Estimates for ideal, clean interfaces

Task: estimate the ML-estimated r2SCAN+rVV10 result for P63/mmc Zr(0001) on I4/mcm Ta5Si3(211).
Answer: work of separation 3.97 J/m^2

Q: What does ML-estimated r2SCAN+rVV10 give for Ni3C(10-14) on top of Ti2GaN(0001)?
A: The work of separation is 5.39 J/m^2.

Task: estimate the ML-estimated r2SCAN+rVV10 result for fluorite-structured CoSi2(110) with a Rh(001) overlayer (remark: this method has passed no lab check, and failed one on pairs that react).
Answer: work of separation 4.71 J/m^2

Q: What does ML-estimated r2SCAN+rVV10 give for TaO2(110) on top of Pd(111)?
A: The work of separation is 2.09 J/m^2.

Q: What does ML-estimated r2SCAN+rVV10 give for P63/mmc Co(0001) on Pm-3m NdZn(110)?
A: The work of separation is 3.13 J/m^2.

Task: estimate the ML-estimated r2SCAN+rVV10 result for ScNi2(111) on top of Co2FeAl(100).
Answer: work of separation 3.99 J/m^2

Task: estimate the ML-estimated r2SCAN+rVV10 result for C40-structured NbSi2(0001) with a Pt3Sn(111) overlayer (remark: this method has passed no lab check, and failed one on pairs that react).
Answer: work of separation 3.78 J/m^2

Task: estimate the ML-estimated r2SCAN+rVV10 result for ScPd3(110) on top of MgAg(100).
Answer: work of separation 3.1 J/m^2

Q: What does ML-estimated r2SCAN+rVV10 give for ZrSi(001) on top of InF3(10-14) (remark: this method failed a lab check: work of separation)?
A: The work of separation is 2.21 J/m^2.

Task: estimate the ML-estimated r2SCAN+rVV10 result for P-1 Mg2V2O7(001) on Fm-3m YN(100).
Answer: work of separation 1.49 J/m^2

Task: estimate the ML-estimated r2SCAN+rVV10 result for AuSn(0001) on top of Re(10-11).
Answer: work of separation 3.34 J/m^2

Task: estimate the ML-estimated r2SCAN+rVV10 result for C2/m CuAl(001) on Fm-3m LiI(100) (remark: this method failed a lab check: work of separation).
Answer: work of separation 0.63 J/m^2

Task: estimate the ML-estimated r2SCAN+rVV10 result for Be(0001) on top of Ni2B(101).
Answer: work of separation 4.34 J/m^2

Task: estimate the ML-estimated r2SCAN+rVV10 result for Ag2ZnSnS4(103) on top of Sr3P2O8(01-15).
Answer: work of separation 0.91 J/m^2

Task: estimate the ML-estimated r2SCAN+rVV10 result for HfB2(10-11) on top of LaNi2(111).
Answer: work of separation 3.03 J/m^2

Q: What does ML-estimated r2SCAN+rVV10 give for Sr3SnO(100) on top of V3Sb(111)?
A: The work of separation is 1.94 J/m^2.

Task: estimate the ML-estimated r2SCAN+rVV10 result for Nb6C5(11-1) on top of hexagonal GaN(10-10) (remark: this method failed a lab check: work of separation).
Answer: work of separation 3.15 J/m^2

Task: estimate the ML-estimated r2SCAN+rVV10 result for Fm-3m Cu(100) on I-42d CuGaS2(110) (remark: this method failed a lab check: work of separation).
Answer: work of separation 1.46 J/m^2

Task: estimate the ML-estimated r2SCAN+rVV10 result for NbAs2(001) on top of WTe2(001).
Answer: work of separation 1.09 J/m^2

Q: What does ML-estimated r2SCAN+rVV10 give for Pt3Si(11-1) on top of WSe2(0001) (remark: this method failed a lab check: work of separation)?
A: The work of separation is 1.06 J/m^2.

Q: What does ML-estimated r2SCAN+rVV10 give for YPt3(110) on top of AlF3(11-20) (remark: this method failed a lab check: work of separation)?
A: The work of separation is 1.09 J/m^2.

Q: What does ML-estimated r2SCAN+rVV10 give for CrB4(100) on top of MoN(10-10)?
A: The work of separation is 4.85 J/m^2.

Q: What does ML-estimated r2SCAN+rVV10 give for Fdd2 PdF4(010) on Fm-3m Cs2GeF6(111)?
A: The work of separation is 0.31 J/m^2.

Task: estimate the ML-estimated r2SCAN+rVV10 result for NiAl(110) on top of ScSb(100).
Answer: work of separation 1.59 J/m^2

Q: What does ML-estimated r2SCAN+rVV10 give for Pmmn Cu3Al(100) on Pm-3m Ni3Si(110)?
A: The work of separation is 3.81 J/m^2.

Task: estimate the ML-estimated r2SCAN+rVV10 result for Bi(0001) on top of NbP(101).
Answer: work of separation 1.07 J/m^2

Task: estimate the ML-estimated r2SCAN+rVV10 result for Y(0001) on BaF2(110) (fluorite structure) (remark: this method failed a lab check: a work of adhesion's change between two substrates).
Answer: work of separation 0.83 J/m^2

Q: What does ML-estimated r2SCAN+rVV10 give for TiGa3(001) on top of GaAs(100) (remark: this method failed a lab check: work of separation)?
A: The work of separation is 1.79 J/m^2.

Task: estimate the ML-estimated r2SCAN+rVV10 result for NiGe(001) on top of NiMnSb(110).
Answer: work of separation 2.19 J/m^2

Task: estimate the ML-estimated r2SCAN+rVV10 result for P4/mmm CuAu(110) on I4/m Nb4N5(100).
Answer: work of separation 2.26 J/m^2

Q: What does ML-estimated r2SCAN+rVV10 give for Ag3AsS4(010) on top of PbTi3O7(001)?
A: The work of separation is 0.61 J/m^2.

Task: estimate the ML-estimated r2SCAN+rVV10 result for NbGa3(001) on top of Tb2O2Te(102) (remark: this method failed a lab check: work of separation).
Answer: work of separation 1.27 J/m^2